Estimates, from a fitted model

# ML-estimated Young's modulus E [GPa]; ML-estimated thermal conductivity κ [W/(m K)]
Mg2Cu2As2H12O15 = 76 2.39
SmCa4Sb12 = 61 7.1
Cr2O = 230 10.9
SmAg2In2 = 71 27.6
ZrN0.931O0.049 = 380 54
Ni0.94Cr0.06 = 220 53
Rb1.8Na4.2Si10O23 = 90 2.14